Neural-network predictions for real and hypothetical materials (not first-principles results)

ML-r²SCAN+rVV10 predicts that MgTe4Y2 (space group R-3m, no. 166) (remark: without LO-TO splitting) has a highest phonon wavenumber at q = 0 (without LO–TO splitting) of 237 cm-1.
ML-r²SCAN+U predicts that MgMnO6V2 (space group C2/c, no. 15) (remark: without LO-TO splitting) has a highest phonon wavenumber at q = 0 (without LO–TO splitting) of 814 cm-1.
ML-r²SCAN gives trirutile O6Ta2V (remark: without LO-TO splitting) a highest phonon wavenumber at q = 0 (without LO–TO splitting) of 832 cm-1.
ML-HSE predicts that C8H16O6S4Sn (space group C2/c, no. 15) (remark: without LO-TO splitting) has a highest phonon wavenumber at q = 0 (without LO–TO splitting) of 3340 cm-1.
ML-r²SCAN predicts that Mg2YIrS6 (space group Fm-3m) (remark: without LO-TO splitting) has a highest phonon wavenumber at q = 0 (without LO–TO splitting) of 398 cm-1.
ML-r²SCAN predicts that Mn4NiPt5 (space group Pmmm, no. 47) (remark: without LO-TO splitting) has a highest phonon wavenumber at q = 0 (without LO–TO splitting) of 246 cm-1.
ML-r²SCAN gives Ag2GePbS4 (space group Ama2, no. 40) (remark: without LO-TO splitting) a highest phonon wavenumber at q = 0 (without LO–TO splitting) of 388 cm-1.
ML-r²SCAN predicts that Cu2HgLi4O7Si (space group P2_1, no. 4) (remark: without LO-TO splitting) has a highest phonon wavenumber at q = 0 (without LO–TO splitting) of 879 cm-1.
ML-r²SCAN predicts that europium(II) metaborate (space group Pccn, no. 56) (remark: without LO-TO splitting) has a highest phonon wavenumber at q = 0 (without LO–TO splitting) of 1454 cm-1.
ML-r²SCAN gives O6SrTeTi (space group P-31c, no. 163) (remark: without LO-TO splitting) a highest phonon wavenumber at q = 0 (without LO–TO splitting) of 715 cm-1.
ML-r²SCAN+rVV10 gives Br4H2I2O2Rb10Se (space group P2_1/m, no. 11) (remark: without LO-TO splitting) a highest phonon wavenumber at q = 0 (without LO–TO splitting) of 2558 cm-1.
ML-r²SCAN+U predicts that Bi28Mo2O47 (space group P1) (remark: without LO-TO splitting) has a highest phonon wavenumber at q = 0 (without LO–TO splitting) of 801 cm-1.
ML-HSEsol predicts that CdGaSeTe2 (space group Amm2, no. 38) (remark: without LO-TO splitting) has a highest phonon wavenumber at q = 0 (without LO–TO splitting) of 244 cm-1.
ML-r²SCAN+U predicts that YbPu(BO3)2 (space group R-3) (remark: without LO-TO splitting) has a highest phonon wavenumber at q = 0 (without LO–TO splitting) of 1224 cm-1.
ML-r²SCAN gives Ba4Nb2O9 (space group P321) (remark: without LO-TO splitting) a highest phonon wavenumber at q = 0 (without LO–TO splitting) of 773 cm-1.
ML-r²SCANh gives AsLaMg2S4 (space group I-4, no. 82) (remark: without LO-TO splitting) a highest phonon wavenumber at q = 0 (without LO–TO splitting) of 358 cm-1.
ML-r²SCAN gives Ga2N3Si (space group Pmc2_1, no. 26) (remark: without LO-TO splitting) a highest phonon wavenumber at q = 0 (without LO–TO splitting) of 892 cm-1.
ML-r²SCAN gives CsN10 (space group Im-3, no. 204) (remark: without LO-TO splitting) a highest phonon wavenumber at q = 0 (without LO–TO splitting) of 2184 cm-1.
ML-r²SCAN+rVV10 gives Sr2Al3Ga3O11 (space group P-3m1) (remark: without LO-TO splitting) a highest phonon wavenumber at q = 0 (without LO–TO splitting) of 969 cm-1.
ML-r²SCAN+rVV10 predicts that Ba4Pb3Po3S4 (space group F-43m, no. 216) (remark: without LO-TO splitting) has a highest phonon wavenumber at q = 0 (without LO–TO splitting) of 242 cm-1.
ML-r²SCAN+rVV10 gives MgInAlSe4 (space group I-4) (remark: without LO-TO splitting) a highest phonon wavenumber at q = 0 (without LO–TO splitting) of 376 cm-1.
ML-r²SCAN predicts that lithium aluminum disulfide (space group P-1, no. 2) (remark: without LO-TO splitting) has a highest phonon wavenumber at q = 0 (without LO–TO splitting) of 507 cm-1.
ML-r²SCANh gives As12Ga11Tl (space group P3m1, no. 156) (remark: without LO-TO splitting) a highest phonon wavenumber at q = 0 (without LO–TO splitting) of 276 cm-1.
ML-r²SCAN+U gives Nb11V3FeAsO20 (space group Cm) (remark: without LO-TO splitting) a highest phonon wavenumber at q = 0 (without LO–TO splitting) of 683 cm-1.